Estimated by a model fitted to DFT

1. Pm-3m NdHg(110) on Pnnm Ti2Se(110): surrogate r2SCAN+rVV10 ideal work of separation 2.3 J/m²
2. P6/mmm CoSn(20-21) on Pmmn CuTe(001): surrogate r2SCAN+rVV10 ideal work of separation 0.7 J/m²
3. I4/mcm Ta2B(211) on I4/mcm Ta2Ni(110): surrogate r2SCAN+rVV10 ideal work of separation 5.4 J/m²
4. Pm-3m VRh3(110) on Pm-3m BaNbO3(100): surrogate r2SCAN+rVV10 ideal work of separation 2.6 J/m²
5. Pn-3m Cu2O(110) on Imma BaPbO3(001): surrogate r2SCAN+rVV10 ideal work of separation 1.7 J/m²
6. ZrIr3(100)/NiSb(0001): surrogate r2SCAN+rVV10 ideal work of separation 4.1 J/m²
7. CoSn2(100)/Nb3Sn(111): surrogate r2SCAN+rVV10 ideal work of separation 2.9 J/m²
8. PrMg(110)/Zr5Te4(100): surrogate r2SCAN+rVV10 ideal work of separation 1.2 J/m²
9. CuAl(10-1)/Rh2P(100): surrogate r2SCAN+rVV10 ideal work of separation 4.9 J/m²
10. AgMg(110)/MgTiO3(0001): surrogate r2SCAN+rVV10 (remark: this method failed a lab check: a work of adhesion's change between two substrates) ideal work of separation 1.1 J/m²
11. ZrW2(100)/LuS(100): surrogate r2SCAN+rVV10 ideal work of separation 2.8 J/m²
12. TiAl3(112)/NbTe2(20-1): surrogate r2SCAN+rVV10 ideal work of separation 1 J/m²